Estimated by a model fitted to DFT

ML-estimated r2SCAN+rVV10 gives Fd-3m HfMo2(110) on I4/mmm Pa(110) a work of separation of 4.22 J/m².

ML-estimated r2SCAN+rVV10 gives cubic zirconium nitride (100) deposited on orthorhombic LiC(011) (remark: this method failed a lab check: work of separation) a work of separation of 1.51 J/m².

ML-estimated r2SCAN+rVV10 predicts that cubic diiridium phosphide (111) deposited on orthorhombic dimolybdenum carbide (111) has a work of separation of 4.16 J/m².

ML-estimated r2SCAN+rVV10 gives a film of vanadium(110) on 4H-type silicon carbide (11−20) (remark: this method failed its lab check) a work of separation of 4.71 J/m².

ML-estimated r2SCAN+rVV10 gives trigonal InSiTe3(0001) deposited on trigonal lanthanum oxide (0001) a work of separation of 0.5 J/m².

ML-estimated r2SCAN+rVV10 predicts that Be(0001) on ZrC(110) (rock salt structure) (remark: this method has passed no lab check, and failed one on pairs that react) has a work of separation of 3.93 J/m².

ML-estimated r2SCAN+rVV10 predicts that cubic tantalum(110) deposited on tetragonal zinc phosphide (100) (remark: this method failed a lab check: work of separation) has a work of separation of 3.2 J/m².

ML-estimated r2SCAN+rVV10 predicts that Pnnm InS(010) on Fd-3m ZnAl2O4(110) has a work of separation of 1.09 J/m².

ML-estimated r2SCAN+rVV10 gives tetragonal lead titanate (100) deposited on cubic aluminum arsenide (100) a work of separation of 1.86 J/m².

ML-estimated r2SCAN+rVV10 gives Ga(010) on NiSi(210) (MnP structure) (remark: this method has passed no lab check, and failed one on pairs that react) a work of separation of 2.25 J/m².

ML-estimated r2SCAN+rVV10 predicts that Pnma YCuS2(100) on R-3m RbLaO2(0001) has a work of separation of 0.27 J/m².

ML-estimated r2SCAN+rVV10 predicts that tetragonal pentatungsten trisilicide (101) deposited on cubic ScPd3(111) has a work of separation of 3.78 J/m².